# Surrogate-model predictions for known or invented materials

According to ML-r2SCAN+rVV10, orthorhombic Ba₂InP₂ (Cmc2₁) has a plasma frequency ωp of 1.94 eV.

According to ML-r2SCAN meta-GGA, orthorhombic TiTaN₂ (Imm2) has a plasma frequency ωp of 4.53 eV.

According to ML-r2SCAN meta-GGA, tetragonal LiMn₄N₄ (I4/m) has a plasma frequency ωp of 2.23 eV.

At the ML-r2SCAN meta-GGA level, La2Ta3SiPd6 (Ibca) shows a plasma frequency ωp of 2.63 eV.